Output of a DFT surrogate:

Calculations on the (010) surface of BiSbO4 (P2/c) (from the bulk band edges) with ML-DFT (r2SCAN) yield an E_vac − E_VBM of 6.5 eV.

With ML-DFT (r2SCAN), we obtain for the (001) surface of NbPdAu2 (P4/mmm) a surface energy σ of 1.4 J m⁻².

With ML-hybrid DFT (HSE06), we obtain for F on the O site in orthorhombic Sc2Mo3O12 (remark: further charges may be stable) a (+/0) level relative to the valence band maximum of 4.1 eV.

With ML-DFT (r2SCAN), we obtain for an amorphous SiO2/HfO2 stack with a layer of aluminum oxide at a cation areal density of 3.6×10¹⁴ cm⁻² (remark: a learned potential made the glass; this method failed a lab check; the HfO2 is largely crystalline) a threshold voltage shift of 0.20 V.

With ML-r2SCAN+rVV10 with HSE06 band edges, we obtain for Fm-3m SrO(100) on P-4m2 AlInAs2(100) [zincblende (110)] a valence-band edge of SrO above that of AlInAs2 of -2.0 eV.

Calculations on the (11-3) surface of K4YTi4BO13 (C2/m) with ML-DFT (r2SCAN) yield an E_vac − E_VBM of 5.1 eV.

Calculations on the (100) surface of CuCdAlS3 (Cm) (from the bulk band edges) with ML-DFT (r2SCAN) yield an E_vac − E_VBM of 4.8 eV.

Calculations on the (01-11) surface of Co16Ni9Ir3Pt4 (P-3m1) with ML-RPBE yield a DFT (RPBE) adsorption energy for H* of -0.5 eV.

Calculations on the Pb(100)/ML MoSSe (Se side down) junction with ML-r2SCAN+rVV10 with HSE06 band edges (remark: this method failed a lab check) yield a Φ_Bn of 0.6 eV.

Calculations on a-HfO2 covered by crystalline Zr3Sb with ML-DFT (r2SCAN) (remark: a learned potential made the glass; this method failed a lab check) yield a Φ_m,eff of 3.5 eV.

With ML-DFT (r2SCAN), we obtain for Bi(OH)2F (Pmmn) an incompressibility of 54 GPa.

Calculations on monolayer PdSe2 on PtTe2 with ML-r2SCAN+rVV10 yield a rigid work of separation of 0.3 J m⁻².

With ML-r2SCAN and r2SCAN+rVV10, we obtain for HgBeTe2 (P-1) a static k value of 14.

Calculations on Pb25Ca7Se8S24 (R3m) with ML-r2SCAN+rVV10 yield a predicted E_gap of 1.0 eV.

Calculations on Ge on the Si site in Mg2SnSiP4 (I-4) with an ML model of the study of a defect (r2SCAN+rVV10, against HSE06's band edges) (remark: further charges may be stable) yield a ΔE_f of the defect at midgap under optimal growth conditions for its formation of 0.1 eV.

With ML-DFT (r2SCAN), we obtain for Ge5Si3O16 (C2) a κ_L (avg., isotopically pure, 300 K, r2SCAN-BTE) of 3 W m⁻¹ K⁻¹.

Calculations on the CsCuO(110)/TlErS2(0001) heterojunction with ML-r2SCAN+rVV10 with HSE06 band edges (remark: 4f levels left out) yield a valence-band edge of CsCuO above that of TlErS2 of 0.1 eV.

With ML-DFT (r2SCAN), we obtain for amorphous Ge23P7Se70 (remark: a learned potential made the glass) an ε(0) of 8.

Calculations on the (301) surface of PdSn2 (I4/mcm) with ML-DFT (r2SCAN) yield a surface energy σ of 0.6 J m⁻².

With ML-hybrid DFT (HSE06), we obtain for Be on the B site in Sr7Hf(BO3)6 (R-3) (remark: further charges may be stable) an acceptor ionization energy (0/-) of 1.3 eV.

Calculations on In0.0625Al0.9375Sb/In0.8125Al0.1875As0.75P0.25 on In0.046Al0.954Sb(110) with ML-HSE06 with spin–orbit coupling (remark: this method failed a lab check) yield a conduction-band edge of In0.8125Al0.1875As0.75P0.25 above that of In0.0625Al0.9375Sb of -1.3 eV.

Calculations on Ca3Be4HgTe10 (P3) with ML-HSE06 with spin-orbit coupling where it matters, averaged at 300 K, over all directions yield an average hole effective mass (HSE06) of 0.7 m₀.

With ML-DFT (r2SCAN), we obtain for Sr2BiN2 (Cmmm) a shear elastic modulus of 20 GPa.

Calculations on MgAl2SnN4 (Pc) with ML-DFT (r2SCAN) yield a shear elastic modulus of 95 GPa.